Machine-learning estimates, not calculations

Crystal & Functional & Remark & Work of separation [J/m²] \\
\hline
Im-3m Ta(110) grown on Pm-3m Ni₃Si(100) & ML-estimated r²SCAN+rVV10 & - & 5.73 \\
Al₃Sc(111)/Sc-ended ScB₂(0001) (aluminium diboride type) interface & ML-estimated r²SCAN+rVV10 & this method has passed no lab check, and failed one on pairs that react & 2.74 \\
Fd-3m HfMo₂(100) grown on P-62m Pd₂Si(10-10) & ML-estimated r²SCAN+rVV10 & - & 4.31 \\
Pm-3m TmTl(111) grown on P2₁2₁2₁ BeO₂H₂(101) & ML-estimated r²SCAN+rVV10 & this method failed a lab check: work of separation & 1.08 \\
Fm-3m Li₃Sb(110) grown on F-43m YNiBi(110) & ML-estimated r²SCAN+rVV10 & - & 1.76 \\
I4/mcm Zr₂Si(101) grown on Cmcm BaCu₄S₃(010) & ML-estimated r²SCAN+rVV10 & this method failed a lab check: work of separation & 1.81 \\
Pm-3m Cu₃Au(111) grown on R-3m PtTe(0001) & ML-estimated r²SCAN+rVV10 & - & 1.33 \\
P6₃/mmc Ho(0001) grown on I4/mmm TiGa₃(112) & ML-estimated r²SCAN+rVV10 & - & 2.79 \\
R-3m PdCoO2(0001) on P21/c LaVO4(001) & ML-estimated r²SCAN+rVV10 & this method failed a lab check: work of separation & 1.62 \\
I4/m Zr₅Te₄(110) grown on Cmcm CaAg(001) & ML-estimated r²SCAN+rVV10 & - & 1.07 \\
P6₃/mmc Ti₂GaN(0001) grown on I4/mmm TiAl₃(001) & ML-estimated r²SCAN+rVV10 & - & 4.55 \\
Fm-3m Au(111) grown on Fm-3m Pd(111) & ML-estimated r²SCAN+rVV10 & - & 2.92 \\
Ag(001)/W₅Si₃(101) (W5Si3 type) interface & ML-estimated r²SCAN+rVV10 & this method has passed no lab check, and failed one on pairs that react & 2.5 \\
R-3 Mo₃Te₄(01-12) grown on P4/mbm V₃B₂(201) & ML-estimated r²SCAN+rVV10 & - & 1.62 \\
P4/mmm FePt(001) grown on P4/nmm WO₃(001) & ML-estimated r²SCAN+rVV10 & this method failed a lab check: work of separation & 1.46 \\
P6₃/mmc WB₂(10-12) grown on Fm-3m Au(100) & ML-estimated r²SCAN+rVV10 & - & 3.09 \\